Machine-learning estimates, not calculations

At the ML-r2SCAN+rVV10 level, tetragonal MnPd(001) deposited on rhombohedral Sr2NI(0001) (remark: this method failed a lab check: work of separation) shows a work of interfacial separation of 0.59 J m-2.
At the ML-r2SCAN+rVV10 level, face-centered cubic Pd(110) deposited on CuAu-I-type MnPt(110) shows a work of interfacial separation of 3.98 J m-2.
At the ML-r2SCAN+rVV10 level, body-centered cubic W(110) deposited on hexagonal YB2(10-11) shows a work of interfacial separation of 3.58 J m-2.
According to ML-r2SCAN+rVV10, Pm-3m MgAg(100) on I4/mmm Y2BiO2(101) has a work of interfacial separation of 1.24 J m-2.
According to ML-r2SCAN+rVV10, Pbcn Mo2C(101) on Fm-3m ThO2(111) (remark: this method failed a lab check: work of separation) has a work of interfacial separation of 1.78 J m-2.
At the ML-r2SCAN+rVV10 level, monoclinic Ni3Sn4(001) deposited on tetragonal HgCdTe2(100) [zincblende (110)] (remark: this method failed a lab check: work of separation) shows a work of interfacial separation of 0.87 J m-2.
At the ML-r2SCAN+rVV10 level, Mn5Si3-type Ti5Si3(10-10) deposited on monoclinic BaBiO3(010) (remark: this method failed a lab check: work of separation) shows a work of interfacial separation of 4.3 J m-2.
At the ML-r2SCAN+rVV10 level, tetragonal Ir3Si(001) deposited on cubic Si(110) (remark: this method failed a lab check: work of separation) shows a work of interfacial separation of 5.05 J m-2.
At the ML-r2SCAN+rVV10 level, P42/mnm TaO2(100) on P63/mmc Li3As(10-10) (remark: this method failed a lab check: work of separation) shows a work of interfacial separation of 0.6 J m-2.
According to ML-r2SCAN+rVV10, Pd(001) on a Mo2C(101) substrate (remark: this method has passed no lab check, and failed one on pairs that react) has a work of separation (WoS) of 4.04 J m-2.
According to ML-r2SCAN+rVV10, I4/mmm WSi2(110) on Pm-3m NdHg(111) has a work of interfacial separation of 2.53 J m-2.
According to ML-r2SCAN+rVV10, tetragonal VNi3(001) deposited on cubic BP(110) (remark: this method failed a lab check: work of separation) has a work of interfacial separation of 3.61 J m-2.